Estimates for ideal, clean interfaces

[ML-predicted r²SCAN+rVV10] hexagonal AuSn(0001) grown on hexagonal Nb5N6(0001): ideal work of separation (W_sep) = 1.97 J/m²
[ML-predicted r²SCAN+rVV10] tetragonal Ti5Se4(110) grown on hexagonal Ru(10-10): ideal work of separation (W_sep) = 2.69 J/m²
[ML-predicted r²SCAN+rVV10] cubic PrB6(111) grown on cubic HfRu(111): ideal work of separation (W_sep) = 3.42 J/m²
[ML-predicted r²SCAN+rVV10] I4/mcm TiSb2(112) on P63/mmc AgCoO2(0001) (remark: this method failed a lab check: work of separation): ideal work of separation (W_sep) = 2.05 J/m²